Compound; Space group; Method; Formation energy [eV atom⁻¹]
Ti2HfGaC; P4/mmm, No. 123; ML-DFT-r2SCAN; -0.66